A fitted model's guesses (not simulated directly):

ML-r²SCAN+U predicts that BiAg7GdSc23O48 (space group P1, No. 1) has an energy of formation of -3.0 eV/atom. ML-r²SCAN+U and HSE06 gives Sr2MnSbO5 (space group Ima2) an electronic permittivity of 4.3.